| crystal | space group | theory | shear modulus of elasticity [GPa] |
|---|---|---|---|
| ErRuAsO | P4/nmm | ML-DFT-r2SCAN | 53 |